Approximate values from a learned model (not simulated directly):

[ML-r2SCAN+U] Y3Sc3V8O24 (yttrium scandium vanadium oxide) (P4/m, no. 83): heat of formation = -3.1 eV/atom
[ML-HSE] BaSrHfZrO6 (F-43m, no. 216): estimated E_gap = 5.0 eV
[ML-r²SCAN] intermetallic Nb2Ni2InBi (I-42d, no. 122), 300 K: isotope-pure lattice thermal conductivity (LTC) = 10 W/m-K
[an ML model of a dielectric-dependent hybrid with spin–orbit coupling] β-(Al0.375Ga0.625)2O3–β-Al1.25In0.5Ga0.25O3 heterointerface, strained to β-Al0.75Ga1.25O3 (−201) (remark: this method failed a lab check): valence band offset E_v(first layer) − E_v(second layer) = -0.3 eV
[ML-G0W0 with spin-orbit coupling] Pb2H4O2SeS (P63mc, no. 186): estimated E_gap = 2.8 eV
[ML-r2SCAN+D3] amorphous Si25As15Sb29Te21S10 (at.%) (remark: a learned potential made the glass): formation energy E_f = 0.0 eV/atom
[ML-r²SCAN] Y2NiBeV2 (Pmm2): heat of formation = -0.1 eV/atom
[ML-r2SCAN+rVV10 with HSE06 band edges] Pna21 MgSiN2(120) on P63/mmc MoTe2(0001): valence band offset E_v(film) − E_v(substrate) = -1.1 eV
[ML-r2SCAN+rVV10] amorphous Si0.59Hf0.41O1.15N0.57 (remark: a learned potential made the glass): mass per unit volume = 5.6 g/cc
[ML-r²SCAN] amorphous SiO2–Al2O3–La2O3 (63.9 mol% SiO2, 26.5 mol% Al2O3, 9.5 mol% La2O3) (remark: a learned potential made the glass): static dielectric constant ε_0 = 8
[ML-r2SCAN+U] CuMg24Ni7O32 (copper magnesium nickel oxide) (P4/mmm, no. 123), (112) surface, from the bulk band edges: ionization potential (IP) = 4.4 eV
[ML-GGA-PBEsol] Lu3Hf3GaN5 (P-6m2): bulk resistivity at room temperature = 29 μΩ-cm
[ML-r2SCAN+rVV10] amorphous Ge35As14Sb17Te34 (at.%) (remark: a learned potential made the glass): Young's modulus = 31 GPa
[ML-r²SCAN] Li2SrSe2 (P-3m1), neutral Se vacancy, Se-rich: formation enthalpy = 5.1 eV
[ML-r²SCAN] Tm7S9 (thulium sulfide) (R-3, no. 148): compression modulus = 77 GPa
[ML-r2SCAN+rVV10 with HSE06 band edges] P-3m1 MgCl2(0001) on Pnma LaYO3(001): valence band offset E_v(film) − E_v(substrate) = -3.6 eV
[ML-GGA-PBEsol] NdO (Pmmn), (010) surface: surface energy = 0.8 J/m²
[ML-r²SCAN] Tl (Fd-3m), dilute Gd solute: solution energy referenced to the solute's elemental chemical potential = -0.5 eV
[ML-r2SCAN+rVV10] β-NaFeO2-structured LiGaO2(100) covered by Co(0001) (remark: this method failed a lab check): work of separation = 2.0 J/m²
[ML-r²SCAN] amorphous As37Sc28Mg18Al17 oxynitride with 26% N (remark: a learned potential made the glass): formation energy E_f = -2.3 eV/atom
[ML-r2SCAN+rVV10] Ba2MnAu3Sb4 (barium manganese gold antimonide) (P4mm, no. 99): heat of formation = -0.7 eV/atom
[ML-r2SCAN+U] NdCdCoO4 (neodymium cadmium cobalt oxide) (Imma, no. 74): effective mass of holes = 2.9 m0
[ML-r²SCAN] amorphous Fe42Ni30H28 (at.%, 2.744 g/cc) (remark: a learned potential made the glass): static dielectric constant ε_0 = 14
[ML-r2SCAN+rVV10] RbLuSnSe3 (rubidium lutetium tin selenide) (P21/m, no. 11): effective mass of holes = 0.8 m0
[ML-r²SCAN] In2Al3P3S3 (P-1) (remark: without LO-TO splitting): top zone-centre optical mode = 482 cm-1
[ML-HSE] AmOF (P4/nmm, no. 129): estimated E_gap = 2.9 eV
[ML-r²SCAN] ZrPb2C2 (zirconium lead carbide) (P-3m1, no. 164): elastic shear modulus = 24 GPa
[ML-r2SCAN with HSE06 band edges] Er5Ga3 on H-terminated diamond(111) (remark: this method failed a lab check; 4f levels left out): n-SBH = 3.8 eV
[ML-r2SCAN+D3] amorphous Ga17Si17As19Te33Se14 (at.%) (remark: a learned potential made the glass): formation energy E_f = -0.1 eV/atom
[ML-HSE06 with spin–orbit coupling] HgCdTe (Hg fraction 0.6875)–Zn0.25Mg0.75Se0.0625Te0.9375 heterointerface, strained to CdTe (001) (remark: this method failed a lab check): conduction band offset E_c(second layer) − E_c(first layer) = 1.5 eV
[ML-r²SCAN] CuGaMoO5 (copper gallium molybdenum oxide) (P-1, no. 2), (100) surface, from the bulk band edges: ionization potential (IP) = 5.5 eV
[ML-r2SCAN+rVV10 with HSE06 band edges] BaSc2Te4 (barium scandium telluride) (Pnma, no. 62), vanadium incorporated on the Sc sublattice (remark: further charges may be stable): (0/+) level relative to the valence band maximum = 0.0 eV